Estimates from a network trained on simulations for known or invented materials

With ML-RPBE, we obtain for the Ni2GaAl2 (01-11) surface (P3m1) a RPBE adsorption energy of O of -0.5 eV.
With ML-DFT (r2SCAN), we obtain for the (10-12) surface of Au2PbS3 (P-3m1) a r2SCAN-calculated adsorption energy E_ads for CH3 of 0.8 eV.
Calculations on the HfTi2N3 (103) surface (Immm) with ML-RPBE yield a RPBE adsorption energy of O of -1.0 eV.
Calculations on the MnGeTe2 (010) surface (Pm) with ML-DFT (r2SCAN) yield a r2SCAN-calculated adsorption energy E_ads for HCOO of -1.1 eV.
Calculations on the PtO (0001) surface (R-3m) with ML-RPBE yield a RPBE adsorption energy of N of 0.6 eV.
With an ML model of the study of adsorption in HSE06+D4 (starting from r²SCAN's structures), we obtain for the Ta5N3 (10-11) surface (P63/mmc) a hydrogen adsorption energy E_ads at the HSE06-D4 level of -1.4 eV.
Calculations on the MgNi5Ga7 (010) surface (Imm2) with ML-BEEF-vdW, on RPBE's structures yield an adsorption energy ΔE_H calculated with the BEEF-vdW functional of -0.3 eV.
With ML-RPBE, we obtain for the GaAg2Au2 (114) surface (P-1) a RPBE adsorption energy of H of 0.3 eV.
Calculations on the YIrGa2 (100) surface (I-4m2) with ML-RPBE yield a RPBE adsorption energy of S of -2.2 eV.
Calculations on the Nb5In4 (110) surface (I4/m) with an ML model of the study of adsorption in HSE06+D4 (starting from r²SCAN's structures) yield a nitrogen adsorption energy E_ads at the HSE06-D4 level of -1.0 eV.
With ML-RPBE, we obtain for the V(O2)3 (111) surface (C2/c) a RPBE adsorption energy of H of -0.8 eV.
Calculations on the BaIrSnGe2 (110) surface (I4mm) with ML-RPBE yield a ΔE_CO* (RPBE) of -1.7 eV.
Calculations on the Rh3PdP4 (012) surface (P21/m) with ML-DFT (r2SCAN) yield a r2SCAN-calculated sulfur adsorption energy ΔE_S of -0.7 eV.
With ML-DFT (r2SCAN), we obtain for the RhIr3 (0001) surface (P-6m2) a r2SCAN-calculated adsorption energy E_ads for CO of -2.2 eV.
With an ML model of the study of adsorption in HSE06+D4 (starting from r²SCAN's structures), we obtain for the Ti3SiO8 (111) surface (C222) an adsorption energy E_ads of OH calculated using HSE06 with the D4 dispersion correction of 1.6 eV.
With ML-RPBE, we obtain for the SrHfAl3Pd5Ru2 (11-21) surface (P6/mmm) a ΔE_OH* (RPBE) of -1.3 eV.
Calculations on the (111) surface of Y2Ge3Si (Pmm2) with an ML model of the study of adsorption in HSE06 (starting from r²SCAN's structures) yield an adsorption energy E_ads of Cl at the HSE06 level of -1.4 eV.
With an ML model of the study of adsorption in HSE06+D4 (starting from r²SCAN+rVV10's structures), we obtain for the Mn4Co3Ir4Pt3Rh2 (101) surface (P1) a hydrogen adsorption energy E_ads at the HSE06-D4 level of -0.8 eV.
With an ML model of the study of adsorption in HSE06 (starting from r²SCAN's structures), we obtain for the LiAmTi2O6 (210) surface (Pmc21) an E_ads of H2O (HSE06) of -0.9 eV.
Calculations on the MgZr3N4 (100) surface (I4/mmm) with an ML model of the study of adsorption in HSE06 (starting from r²SCAN's structures) yield an adsorption energy E_ads of N at the HSE06 level of 1.1 eV.
With an ML model of the study of adsorption in HSE06 (starting from r²SCAN's structures), we obtain for the MnOs2O6 (001) surface (C2/m) an adsorption energy E_ads of N at the HSE06 level of 1.7 eV.
With ML-RPBE, we obtain for the IrPt2 (111) surface (Fd-3m) a RPBE adsorption energy of O of 0.9 eV.
With ML-RPBE, we obtain for the ZnTaN2 (100) surface (Pmma) a RPBE adsorption energy of Cl of -1.5 eV.
With ML-RPBE, we obtain for the Sr3Sn5 (001) surface (Cmcm) a RPBE adsorption energy of H of 0.1 eV.